compound & space group & system & theory & defect formation energy E$_{form}$ of a closely spaced antisite pair [eV] \\
\hline
hexagonal Zr$_{6}$RuAl$_{2}$ & No. 189 & Ru–Zr antisite pair, charge: 0 & ML-r²SCAN & 1.83 \\
hexagonal LaAuIn & No. 189 & Au–In antisite pair, charge: 0 & ML-r²SCAN & 0.81 \\
orthorhombic ScUTe$_{3}$ & No. 63 & U–Te antisite pair, charge: 0 & ML-r²SCAN & 6.11 \\
tetragonal Ta$_{2}$Ru$_{3}$Zn & No. 123 & Ta–Zn antisite pair, charge: 0 & ML-r²SCAN & -0.06 \\
hexagonal Ca$_{5}$(PO$_{4}$)$_{3}$F & No. 176 & F–O antisite pair, charge: 0 & ML-r²SCAN & 2.72 \\
tetragonal Ag$_{3}$Ga$_{2}$P$_{3}$ & No. 81 & P–Ga antisite pair, charge: 0 & ML-r²SCAN+rVV10 & 1.81 \\
orthorhombic InGaB$_{2}$As$_{2}$P$_{2}$ & No. 52 & B–In antisite pair, charge: 0 & ML-r²SCAN+rVV10 & 1.96 \\
orthorhombic ZrWSi & No. 62 & W–Si antisite pair, charge: 0 & ML-r²SCAN & 3.14 \\